A fitted model's guesses for materials that may not exist.

tetragonal Cr₈In₄Bi₅Te₂Se₃ (space group I4̄) | ML-r2SCAN+rVV10 | estimated energy gap: 0.0 eV